Li2Pd3Pt [C2/m] | ML-r²SCAN | enthalpy of formation -0.37 eV atom⁻¹
Cu2CeUSe4 [P2/m] | ML-r²SCAN+rVV10 | enthalpy of formation -1.22 eV atom⁻¹
Zr5Zn2 [C2/c] | ML-r²SCAN | enthalpy of formation -0.12 eV atom⁻¹
Sr3AgZn [Cmcm] | ML-r²SCAN | enthalpy of formation -0.16 eV atom⁻¹
W2BeSi [P2_1/m] | ML-r²SCAN | enthalpy of formation -0.11 eV atom⁻¹
CoRuRh4 [P3m1] | ML-r²SCAN | enthalpy of formation 0.05 eV atom⁻¹
K7Cd7Cu3Sb9 [Amm2] | ML-r²SCAN+rVV10 | enthalpy of formation -0.38 eV atom⁻¹
Ba6Nb2Ge3C [P63mc] | ML-r²SCAN | enthalpy of formation -0.40 eV atom⁻¹
SrCr2Al4Si [P4/nmm] | ML-r²SCAN | enthalpy of formation -0.19 eV atom⁻¹
Ca4PbSn3O12 [R3c] | ML-r²SCAN | enthalpy of formation -2.33 eV atom⁻¹
V3FeCu3Mo [R-3m] | ML-r²SCAN | enthalpy of formation 0.04 eV atom⁻¹
La3Cu4Zn4 [Immm] | ML-r²SCAN | enthalpy of formation -0.25 eV atom⁻¹
La2CoSb3 [P63/mmc] | ML-r²SCAN+rVV10 | enthalpy of formation -0.89 eV atom⁻¹
Lu2InGe2 [P4/mbm] | ML-r²SCAN+rVV10 | enthalpy of formation -0.71 eV atom⁻¹
SrAgCrF6 [P2_1/c] | ML-r²SCAN+U | enthalpy of formation -3.08 eV atom⁻¹
MnSi24As24Ir7 [Cm] | ML-vdW-DF-cx | enthalpy of formation -0.23 eV atom⁻¹